Learned estimates of DFT results (not simulated directly):

When non-crystalline Al24B22Si54 is calculated with ML-r2SCAN meta-GGA (remark: a learned potential made the glass), the zero-frequency dielectric constant is 16.7. We ran ML-r2SCAN with HSE06 band edges on arsenic-site carbon in ZnGeAs2 in I-42d (remark: further charges may be stable) and found that its (0/-) charge transition level above the VBM is 0.01 eV. We ran ML-evGW0 on Ga24In7SbN32 in P1 and found that its estimated electronic band gap is 1.41 eV. When the interface of Al0.3125Ga0.6875As0.8125P0.1875 with Ga0.75Al0.25P, strained to GaAs (001) is calculated with ML-HSE06 + SOC (remark: this method failed a lab check), the conduction band discontinuity ΔEc (positive if higher in the second layer) is -0.33 eV.